Approximate values from a learned model for real and hypothetical materials (not calculations):

Calculations on (Li,Mg)O_x-inserted amorphous SiO₂/HfO₂ (inserted cations: 75% Li, 25% Mg) with ML-r²SCAN (remark: a learned potential made the glass; this method failed a lab check; the HfO2 is largely crystalline) yield a gate threshold voltage shift of -0.750 V.
Calculations on a dilute V impurity in copper with ML-r²SCAN yield a ΔH_sol (elemental solute reference) of 0.81 eV.
With ML-r²SCAN+U, we obtain for SrDyFe₂O₅ (space group Pmma) (remark: without LO-TO splitting) a top zone-centre optical mode of 669 1/cm.
Calculations on SrSi on CdTe(001) with ML-r²SCAN with HSE06 band edges (remark: this method failed a lab check) yield an n-SBH of -0.12 eV.
With ML-r²SCAN, we obtain for Pd3B on Ge(111) an interfacial energy γ of -0.03 J m⁻².
Calculations on I41/amd In2S3(001) on I41/a CaMoO4(001) with ML-r²SCAN+rVV10 with HSE06 band edges yield a VBO (In₂S₃ relative to CaMoO₄) of 2.33 eV.
Calculations on Mg₂AuAl(101̄2) surface (space group P6₃/mmc) with ML-r²SCAN yield an E_ad of O using r²SCAN of -1.97 eV.
With ML-r²SCAN, we obtain for (Ba,Nd)O_x-inserted amorphous SiO₂/HfO₂ (inserted cations: 50% Ba, 50% Nd) (remark: a learned potential made the glass; this method failed a lab check; the HfO2 is largely crystalline) a gate threshold voltage shift of -1.039 V.
Calculations on SiIr₂O₆ (space group C2/m) with ML-HSE yield a predicted electronic band gap of 0.37 eV.
With ML-r²SCAN, we obtain for glassy B₀.₅₄Lu₀.₂₇Hf₀.₁₉O₁.₅₉₅ (remark: a learned potential made the glass) a static dielectric constant ε_0 of 9.5.
With ML-r²SCAN with HSE06 band edges, we obtain for the VSn₂–AlGaN₂ (101̄0) interface (remark: this method failed a lab check) an n-SBH of 1.68 eV.
With ML-r²SCAN+rVV10, we obtain for glassy Si₀.₅₄Y₀.₃Zr₀.₁₆O₁.₈₅ (remark: a learned potential made the glass) an elastic modulus of 90 GPa.
With ML-r²SCAN, we obtain for the Ti–6H-SiC (0001̄) interface an interfacial energy γ of -1.63 J m⁻².
Calculations on NaCuSnTeSe (space group Pnma) with ML-HSE yield a clamped-ion dielectric permittivity ε(∞) of 11.2.
Calculations on WSi₂O₇ (space group P4bm) with ML-r²SCAN+rVV10 yield a bulk modulus B_0 of 65 GPa.
Calculations on BaMg₂Sb₂ (space group P3̄m1) with ML-r²SCAN yield an isotropic average of the lattice thermal conductivity tensor at 300 K without isotopic disorder (phonon Boltzmann equation, r2SCAN meta-GGA) of 6.9 W m-1 K-1.
With ML-r²SCAN+rVV10, we obtain for the Pd (100)–h-BN monolayer interface an unrelaxed W_sep of 0.62 J m⁻².
With ML-r²SCAN with HSE06 band edges, we obtain for the Pd–Si (110) interface (remark: this method failed a lab check) an n-SBH of 0.58 eV.
With ML-r²SCAN, we obtain for Ac₅Ge₄Se₆S₇(010) surface (space group Cmc2₁) an electron work function of 4.63 eV.
Calculations on silver aluminum telluride (space group R3̄m) with ML-r²SCAN yield a modulus of rigidity (G) of 18.9 GPa.
With ML-r²SCAN+rVV10, we obtain for Pt3Sn(111) on Nb2C(01−11) (anti-CdI2 structure) (remark: this method failed a lab check) a work of interfacial separation per unit area of 3.76 J m⁻².
With ML-HSE, we obtain for Cu3HfTa3O11 (space group C2/c) a predicted electronic band gap of 3.09 eV.
With ML-r²SCAN, we obtain for Th₂PN₂H (space group Cmcm) a predicted electronic band gap of 1.13 eV.
Calculations on a crystalline WZrC₂ gate electrode on a-HfO₂ with ML-r²SCAN (remark: a learned potential made the glass) yield a rigid work of separation of 1.85 J m⁻².
Calculations on glassy Ge₃₁S₆₉ with ML-r²SCAN+D3 (remark: a learned potential made the glass) yield a formation energy of -0.25 eV atom⁻¹.
Calculations on Ti₃Se₄ (101̄0) on an AlF₃ (0001) substrate with ML-r²SCAN+rVV10 (remark: this method failed a lab check) yield an interface separation energy of 1.16 J m⁻².
With ML-r²SCAN, we obtain for the neutral V_O defect in Li₂Zn₄O₅ (space group I4̄) (O-rich regime) a formation energy E_f of 4.22 eV.
With ML-r²SCAN+rVV10, we obtain for cobalt monocarbide (space group Fm3̄m) a bulk modulus B_0 of 317 GPa.
With ML-r²SCAN, we obtain for FrH (space group Pmmm) a predicted electronic band gap of 2.39 eV.
With ML-HSE06 + spin-orbit coupling, we obtain for the Al₀.₆₈₇₅Ga₀.₃₁₂₅As₀.₈₇₅P₀.₁₂₅/InₓGa₁₋ₓAs (x = 0.4375) heterojunction grown on GaAs(001) (remark: this method failed a lab check) a CBO (In₀.₄₃₇₅Ga₀.₅₆₂₅As relative to Al₀.₆₈₇₅Ga₀.₃₁₂₅As₀.₈₇₅P₀.₁₂₅) of -0.56 eV.
With ML-r²SCAN with HSE06's shift, we obtain for glassy Ge₂₁P₁₃Se₅₄Te₁₂ (remark: a learned potential made the glass; this method failed a lab check) a predicted optical band gap (Tauc) of 1.33 eV.
With ML-r²SCAN+U, we obtain for H2MnTiO4 (space group Imma) a predicted electronic band gap of 1.41 eV.